Machine-learning estimates, not calculations

monoclinic HfO₂, sodium–silicon complex (Na_Hf–Si_O) | estimated hybrid DFT (HSE06) (remark: shallow levels aren't counted) | ε(4-/3-) − Ev: 4.36 eV
4H-SiC (space group P6₃mc), silver–silicon complex (Ag_Si–Si_C) | ML-estimated hybrid DFT (HSE06) | binding energy Eb (positive means attraction) for Fermi energy at the valence band edge: 2.64 eV